Surrogate-model predictions

## Pmn21 WTe2(001) on P63/mcm Ti5Si3(10-11)
ML-r2SCAN+rVV10 results
work of separation: 1.4 J m⁻²